Surrogate-model predictions

the tetragonal Ir3Si(101)/cubic PtSn2(111) interface was studied in ML-r2SCAN+rVV10, where its interface separation energy equals 2.36 J/m2.
Within ML-r2SCAN+rVV10, the C49 HfGe2(010)/trigonal Ta2C(0001) interface is found to have an interface separation energy of 4.45 J/m2.
the Pd(111)/LaOCl(001) interface was studied in ML-r2SCAN+rVV10 (remark: this method failed a lab check: a work of adhesion's change between two substrates), where its work of interfacial separation per unit area equals 0.72 J/m2.
P4/mmm PdHg(101) on I4/mmm Rb2HgO2(101) was studied in ML-r2SCAN+rVV10 (remark: this method failed a lab check: work of separation), where its interface separation energy equals 0.47 J/m2.
Within ML-r2SCAN+rVV10, the hexagonal PtSb(10-10)/tetragonal AgInS2(110) interface (remark: this method failed a lab check: work of separation) is found to have an interface separation energy of 0.96 J/m2.
Within ML-r2SCAN+rVV10, the B2 SmRh(100)/tetragonal Mn2Au(001) interface is found to have an interface separation energy of 3.59 J/m2.
Within ML-r2SCAN+rVV10, F-43m GaSb(100) on Pnnm FeSe2(010) is found to have an interface separation energy of 0.65 J/m2.
Within ML-r2SCAN+rVV10, Fm-3m PbF2(111) on F-43m ZnTe(111)B is found to have an interface separation energy of 0.47 J/m2.
the tetragonal Ti5Te4(110)/hexagonal NbN(10-12) interface was studied in ML-r2SCAN+rVV10, where its interface separation energy equals 1.98 J/m2.
the trigonal SrGeTeO6(11-22)/B3 AlSb(111)A interface was studied in ML-r2SCAN+rVV10, where its interface separation energy equals 2.15 J/m2.
I4/mmm In(101) on P6/mmm ThIr5(10-10) was studied in ML-r2SCAN+rVV10, where its interface separation energy equals 2.94 J/m2.
Within ML-r2SCAN+rVV10, the Pt(111)/ZrN(001) interface (remark: this method has passed no lab check, and failed one on pairs that react) is found to have a work of interfacial separation per unit area of 4.01 J/m2.